Crystal, Symmetry, Theory, Elastic modulus [GPa]
As₇Pb₇C₄, "C2/m, monoclinic", ML-r²SCAN, 34
Ti2Nb2CoSn7Ru2, Pmm2, ML-r²SCAN, 155
Na₂Sn₂Se₅, "Pbca, orthorhombic", ML-r²SCAN, 27
MgScS₂, "R3̄m, rhombohedral", ML-r²SCAN, 145
Na2SiO3, Pnma, ML-r²SCAN, 97
LaPt2, P6/mmm, ML-r²SCAN, 88
SrMgYAlTe₄, "P2/m, monoclinic", ML-r²SCAN, 55
NiPdAs₂, "Imm2, orthorhombic", ML-r²SCAN, 111
Ti₃TaN₂, "P2₁/m, monoclinic", ML-r²SCAN, 309
Sr₂CaSiGe₂O₉, "P2₁/c, monoclinic", ML-r2SCAN+U, 103
Mg₃Zn₂Pt, "Fmm2, orthorhombic", ML-r²SCAN, 93
AgCdGaTe₃, "Cm, monoclinic", ML-r2SCAN+rVV10, 41
Y₂Mg₆MnCo₃N₁₂, "Cm, monoclinic", ML-r²SCAN, 166
Zn₂Al₇Nb₂₁N₃₃, "P4/nmm, tetragonal", ML-r²SCAN, 420
ZnPd₈B, "C2/m, monoclinic", ML-PBEsol, 131
Nb₄O₃N, "Pm3̄m, cubic", ML-r²SCAN, 332
YV₆Sn₆, "P6/mmm, hexagonal", ML-r²SCAN, 211
CsRbTl₂Br₄, "P2/m, monoclinic", ML-r2SCAN+rVV10, 17
DyP₂Rh₃, "P3̄m1, trigonal", ML-r²SCAN, 184
Be₃Co₄Zn, "R3̄m, rhombohedral", ML-r²SCAN, 261
Ta₂V₂Co₃Ni₃B₄, "Cmmm, orthorhombic", ML-r²SCAN, 375
Sc₂TeS₂, "Pnma, orthorhombic", ML-r²SCAN, 81
WMnRu4, F-43m, ML-r²SCAN, 280
Ni₃Si₂S₆, "P3̄1c, trigonal", ML-r2SCAN+rVV10, 95
LaY₂Hf₂NbN₃, "P4/nmm, tetragonal", ML-r²SCAN, 197
SbGeS, "Fdd2, orthorhombic", ML-r2SCAN+rVV10, 34
Ca₂NiPdGe₂, "P4̄m2, tetragonal", ML-r²SCAN, 84
Mg6MnSn2Mo, Pmm2, ML-r²SCAN, 85
LiCa₃NiAs₂, "P3̄m1, trigonal", ML-r²SCAN, 74
Ga₃Ge₅, "Pmmm, orthorhombic", ML-r²SCAN, 82
Ta₂Ag₅Ge, "P4/mmm, tetragonal", ML-r²SCAN, 105
CsSbSe₂, "C2/c, monoclinic", ML-r2SCAN+rVV10, 17